Surrogate-model predictions for known or invented materials (not simulated directly):

* melt-quenched amorphous Al0.54Si0.25B0.21O1.625: ML-r²SCAN (remark: a learned potential made the glass) static dielectric constant 5.93
* melt-quenched amorphous HfAlOxNy (Hf:Al = 55:45, O:N = 38:62): ML-r²SCAN (remark: a learned potential made the glass) static dielectric constant 18.5